Output of a DFT surrogate (not calculations):

With ML-r2SCAN, we obtain for the As–Cu antisite pair in orthorhombic CuPtAsS₂ in Cmc2₁, No. 36 (charge: 0) a close anti-site pair energy of 2.06 eV.
With ML-r2SCAN, we obtain for the (11-1) surface of Cu6CdAl in P2 a surface energy of 1.32 J m⁻².
With ML-HSE06, we obtain for C3H6ClNO in P21/c a predicted band gap of 6.05 eV.
Calculations on the (102) surface of Ti2IrZn in P4/mmm with ML-r2SCAN yield a surface energy of 1.84 J m⁻².